- NaDyNiMoO6 in P21, (100) surface, from the bulk band edges: ML-HSE06 (remark: 4f levels left out) E_vac − E_VBM 7.24 eV
- MgGeSeO6 in P1: ML-DD-r2SCANH with spin-orbit coupling predicted electronic band gap 5.76 eV